Properties predicted by machine learning for possibly hypothetical materials:

When W<sub>7</sub>Tc<sub>2</sub>Si (P4/mmm, No. 123) is calculated with ML-DFT-r2SCAN, the resistivity times mean free path along best axis is 11 ×10⁻¹⁶ Ω m².